Rough figures, taken from calculations and perturbed at random.

Approximate DFT-r2SCAN predicts the E(Si site, 5th atomic layer of Si) − E(main interface site) for Se replacing Ge or Si at the interface between Si₀.₅Ge₀.₅ and the Si(110) substrate (at a coverage of 1.19 × 10¹⁴ atoms cm⁻²) (remark: the alloy is an ordered stand-in) to be about 0.0 eV.
Approximate DFT-r2SCAN monovacancy formation energy for Si migration by the vacancy mechanism in Ta (Im-3m, bcc, on Ta's site, paired with a vacancy of Ta): 2.99 eV.
Question: For Sb in a void of the film (site 1, with 1 Ti and 8 Si as neighbours) at a contact of amorphous Ti0.50Si0.50 on Si, sample 1, what is the electron barrier height shift in approximate r2SCAN (VASP, relaxed, spin orbit: False)? Answer: 0.11 eV.
Property: pairing energy for neutral pair from neutral constituents (isolated defects minus complex); system: N on O's site next to Si on Sc's site in cubic Sc2O3 (Ia-3); approximate DFT-HSE06 value: 3.91 eV.
Approximate DFT-r2SCAN predicts the segregation energy E_seg from the GaAs interior for Cd in place of Al or Ga at the interface of Al0.25Ga0.75As on GaAs(001) (0.78×10¹⁴ per cm²) to be about -0.02 eV.
For the valence band offset ΔE_v (positive if lower in SrTiO₃) for P63/mmc CuAlO2(10-10) on Pm-3m SrTiO3(100), the approximate r2SCAN+rVV10 with HSE06 band edges value is 1.65 eV.
The predicted per-defect segregation energy for a Σ3(111) grain boundary in Mo with S in hole 1 and S for its tight atom, using approximate r2SCAN (Ansatz, relaxing), is -1.65 eV.
Based on approximate DFT-HSE06, the metastable transition level ε(+2/+1) measured from the VBM for substitutional calcium on the hafnium site neighboring an oxygen-site vacancy (Ca_Hf–V_O) in m-hafnia (remark: the host may rearrange around Ca_Hf–v_O(+2); a lower state of Ca_Hf–v_O(+2) may be missing) is estimated at 1.06 eV.
For substitutional magnesium on the aluminum site neighboring substitutional silicon on the aluminum site (Mg_Al–Si_Al) in theta-aluminum oxide, the approximate PBE0 transition level ε(0/−2) measured from the VBM is about 7.1 eV.
In this work, the transition level ε(+5/+3) measured from the VBM for substitutional carbon on the oxygen site neighboring substitutional silicon on the aluminum site (C_O–Si_Al) in alpha-aluminum oxide (remark: C_O–Si_Al(+5) has rearranged away from the named sites; C_O–Si_Al(+5) may not be converged; the host may rearrange around C_O–Si_Al(+5)) at the approximate PBE0 level is 1.55 eV.
In approximate DFT-r2SCAN, the upper limit of the migration energy for three-dimensional diffusion associated with hafnium-vacancy-assisted migration of hafnium-site tungsten in polar orthorhombic hafnia (Pca2₁, -2 charge state) is about 4.63 eV.
We report the approximate PBE0 transition level ε(+1/−1) measured from the VBM for substitutional boron on the aluminum site neighboring substitutional sulfur on the nitrogen site (B_Al–S_N) in AlN (aluminum nitride) as 5.36 eV.
